Values estimated by a neural network for materials that may not exist (not first-principles results):

ML-r2SCAN predicts that In$_{2}$Ni$_{4}$ZnZr (P-6m2, No. 187) has a R(450 nm) of 47.5 %. ML-r2SCAN gives PdNiMg3Sn2 (C2/m) a R(450 nm) of 55.3 %. ML-r2SCAN predicts that LaMn$_{4}$Ni (F-43m, No. 216) has a R(450 nm) of 52.7 %. ML-r2SCAN predicts that ZrRhPdHo (I-4m2) has a R(450 nm) of 38.9 %. ML-r2SCAN gives BiCuDy (P-62m, No. 189) a R(450 nm) of 49.2 %. ML-r2SCAN predicts that Ca9Mg6Nb4Cu2Pd9 (P-1) has a R(450 nm) of 51.4 %. ML-r2SCAN gives Ag$_{4}$Eu$_{5}$Sc (P2/m, No. 10) a R(450 nm) of 46.0 %. ML-r2SCAN gives Mg$_{8}$RuZr$_{2}$ (P4/mmm, No. 123) a R(450 nm) of 50.9 %. ML-r2SCAN gives CaLaB12 (Fm-3m) a R(450 nm) of 30.2 %. ML-r2SCAN predicts that In$_{11}$S$_{16}$ (P-4m2, No. 115) has a R(450 nm) of 22.8 %. ML-r2SCAN gives GeHf$_{2}$MgSi (C2/m, No. 12) a R(450 nm) of 47.8 %. ML-r2SCAN predicts that CuPt$_{2}$ (P2/m, No. 10) has a R(450 nm) of 63.4 %. ML-r2SCAN predicts that CrNiPtRh (P6$_{3}$mc, No. 186) has a R(450 nm) of 64.9 %. ML-r2SCAN gives CGe$_{4}$Ni$_{16}$Si$_{2}$Sn$_{4}$ (Immm, No. 71) a R(450 nm) of 46.1 %. ML-r2SCAN predicts that LaNbMoNi2 (I-4m2) has a R(450 nm) of 56.2 %. ML-r2SCAN gives Pt$_{2}$Ru$_{3}$TiY$_{2}$ (Amm2, No. 38) a R(450 nm) of 55.6 %.